README: all listed values are machine-learned estimates of what the stated method would give and should not be cited as calculations or measurements. Some random noise has been added.

In surrogate r2SCAN, the dopant segregation energy (positive if the dopant prefers the semiconductor interior to every interface site) associated with the silver interstitial sitting between the TiGe2 (C54) film and the Si(111) surface (remark: an idealized interface) is -2.1 eV.
Density functional theory with surrogate r2SCAN puts the segregation energy (dopant energy at the best interface site minus that inside the semiconductor) for magnesium on the Ge sublattice at the boundary between Ge(110) and a film of HfN (rock salt) (remark: an idealized interface) at -0.7 eV.
Note that the surrogate r2SCAN segregation energy (best interface site versus semiconductor bulk, negative values favour pile-up) for iron at an interstitial site at the interface between V3Ir and Si(100) (remark: an idealized interface) is -2.7 eV.
The entry for the Y/Si(111) heterointerface hosting an extra iron atom between lattice sites (remark: an idealized interface) records the surrogate r2SCAN segregation energy (final minus initial energy as the dopant leaves the semiconductor interior for the best interface site) as -2.35 eV.
Our surrogate r2SCAN estimate of the segregation energy for one niobium atom in an interstitial position at the interface of Ge(100) with an overlayer of V3Si (remark: an idealized interface) is -3.5 eV.
What does surrogate r2SCAN give for the interface segregation energy (lowest-energy interface site minus semiconductor bulk site) of one zirconium atom in an interstitial position at an interface site in the Os/Si(100) stack (remark: an idealized interface)? -3.10 eV.
Method: surrogate r2SCAN; property: energy of segregation (dopant at the optimal interface site minus dopant in the semiconductor); structure: one copper atom in an interstitial position at the boundary between Si(111) and a film of NiGe (remark: an idealized interface); value: about -1.5 eV.
Method: surrogate r2SCAN; property: best-site segregation energy; structure: an interface between NbB2 and Si(110) containing nickel at an interstitial site (remark: an idealized interface); value: about -1.9 eV.
With the surrogate r2SCAN functional, the interfacial dopant segregation energy for interstitial sodium at the interface that Si(100) forms with amorphous HfSiO4 (remark: an idealized interface; a learned potential made the glass) works out to about -3.1 eV.
For one copper atom in an interstitial position placed at the GdSi2-on-Si(100) interface (remark: an idealized interface), the segregation energy (best interface site versus semiconductor bulk, negative values favour pile-up) expected from surrogate r2SCAN is about -1.5 eV.
The value we adopt for the surrogate r2SCAN best-site segregation energy (interface minus semiconductor interior) of antimony substituting for Si at the interface between NbPt2 (relaxed from COD 1523673) and Si(111) (remark: an idealized interface) is -0.7 eV.
Estimated segregation energy (negative when the best interface site is more stable than a site inside the semiconductor) for the H_i defect at the junction of Re and Si(111) (remark: an idealized interface) (surrogate r2SCAN): about -1.4 eV.
Note on phosphorus on a host lattice site sitting between the PdGa5 (relaxed from COD 1522867) film and the Si(110) surface (remark: an idealized interface): interfacial segregation energy (energy at the preferred interface site, taking the semiconductor interior as zero) with surrogate r2SCAN is about -1.5 eV.
Surrogate r2SCAN puts the bulk-to-interface segregation energy for interstitial copper in the interfacial region of Cd/Si(110) (remark: an idealized interface) at about -1.4 eV.
The short answer is that the surrogate r2SCAN energy of segregation (dopant at the optimal interface site minus dopant in the semiconductor) for chromium at an interstitial site placed at the Au (fcc)-on-Ge(110) interface (remark: an idealized interface) is -2.1 eV.
With exchange and correlation described by surrogate r2SCAN, the minimum segregation energy (interface minus semiconductor interior, at the most favourable site) for an extra zinc atom between lattice sites at the interface of Si(100) with an overlayer of amorphous Sc0.6La0.4O1.5 (remark: an idealized interface; a learned potential made the glass) is -2.7 eV.
Within surrogate r2SCAN, the segregation energy per atom (most stable interface position minus a position inside the semiconductor) for the copper interstitial at the buried interface of amorphous B0.9Hf0.1O1.55-covered Si(100) (remark: an idealized interface; a learned potential made the glass) comes to -0.3 eV.
Going by surrogate r2SCAN, the segregation energy (energy change on moving the dopant from inside the semiconductor to its most stable interface site) for a single ruthenium interstitial placed at the Ti2In5-on-Si(100) interface (remark: an idealized interface) should be about -2.5 eV.
